Ag3Ca4Pt (space group No. 123) was studied in ML-DFT-r2SCAN, where its interband ε2 (0.5 eV) equals 15.